Surrogate-model predictions

ML-predicted r2SCAN+rVV10 predicts that the hexagonal NiSb(0001)/InSe(0001) (P-6m2) interface (remark: this method failed a lab check: work of separation) has a work of separation per unit area of 1.55 J/m^2.
ML-predicted r2SCAN+rVV10 gives P63/mmc Pm(0001) on P63/mmc Ti3SiC2(0001) a work of separation per unit area of 3.59 J/m^2.